Estimates for ideal, clean interfaces

At the ML-predicted r2SCAN+rVV10 level, La(001) on SnO2(110) (rutile structure) (remark: this method failed a lab check: a work of adhesion's change between two substrates) shows a work of interfacial separation per unit area of 3.47 J/m^2.
According to ML-predicted r2SCAN+rVV10, P4/mmm Ba₂Nb₅O₉ (001)/Fm-3m Au (110) has an interface separation energy of 1.61 J/m^2.
At the ML-predicted r2SCAN+rVV10 level, I4/mcm CoSn₂ (100)/P-6m2 WC (10-11) shows an interface separation energy of 2.6 J/m^2.
At the ML-predicted r2SCAN+rVV10 level, the GaPO₄ (01−12)–Al₃Sc (111) interface (remark: this method failed a lab check: a work of adhesion's change between two substrates) shows a work of interfacial separation per unit area of 1.47 J/m^2.
According to ML-predicted r2SCAN+rVV10, P6₃/mmc Ti₃AlC₂ (0001)/P-3m1 PdTe₂ (0001) has an interface separation energy of 3.07 J/m^2.
At the ML-predicted r2SCAN+rVV10 level, Ag(001) on Sn-ended Ti2SnC(0001) (211 MAX structure) (remark: this method has passed no lab check, and failed one on pairs that react) shows a work of interfacial separation per unit area of 1.85 J/m^2.
According to ML-predicted r2SCAN+rVV10, R-3c InF₃ (01-12)/Cmc2₁ Bi₂SiO₅ (100) has an interface separation energy of 1.58 J/m^2.
According to ML-predicted r2SCAN+rVV10, Fm-3m Cu(111) on P42/mnm CoGa3(111) has an interface separation energy of 2.49 J/m^2.